Formula  Space group  Method  Electron band mass [m₀]
Fr2KRhBr6  C2/m  ML-r²SCAN  1.54
K3SbO3  R3m  ML-r²SCAN  1.97
C13H8CuF3N2Se  C2/m  ML-r2SCAN+rVV10  4.1
Ca5Cd2TeMoSO8  P4/nmm  ML-r2SCAN+rVV10  0.87
AlCdInS4  P61  ML-r²SCAN  0.29
BaCu2GeSe4  P-1  ML-r²SCAN  0.33
Sr4TeF10  I4/m  ML-r2SCAN+U  2.46
Ca2Zn3CoTe6O18  C2/m  ML-r2SCAN+rVV10  3.4
BaRhTeO6  P312  ML-r²SCAN  10.0
Gd2LuIn3B6O18  Pca21  ML-r²SCAN  0.58
C2H14F4O5SZr  P-1  ML-r2SCAN+rVV10  27.4
NaHSi2O5  C2  ML-r²SCAN  0.50
KMgSb  P4/nmm  ML-r2SCAN+rVV10  0.32
Cu3TiCl6  P312  ML-r2SCAN+U+rVV10  9.3
ScNbPt2Sn2  Pmn21  ML-r²SCAN  0.86
RbNdFe2O8  P-3  ML-r²SCAN  6.4